Formula; Symmetry; Method; ΔHf [eV atom⁻¹]
Sc2AuGa3; Pmm2; ML-PBEsol; -0.7